Calculated results with some random noise added

approximate HSE06 predicts that an interstitial H atom as a nearest neighbour of a single Ga atom replacing Al in wurtzite AlN has a binding energy of the complex formed via Ga_Al(0) + H_i(+1) → Ga_Al–H_i(+1) of -0.17 eV.

approximate r2SCAN gives the interstitial Si atom in the +4 charge state in Hf0.5Zr0.5O2 in hafnia's polar orthorhombic form, with Hf and Zr in alternate (001) planes a hopping barrier for long-range diffusion (along [1 0 0]) of 1.87 eV.

approximate HSE06 predicts that Ca on Ga's site next to Cl on O's site in β-Ga2O3 has a transition level below conduction band (+2/+1) of 3.78 eV.

approximate HSE06 predicts that an interstitial C atom with the C interstitial as its nearest neighbour in 4H-SiC has an association energy for C_i(+1) + C_i(+1) → C_i–C_i(+2) of 3.1 eV.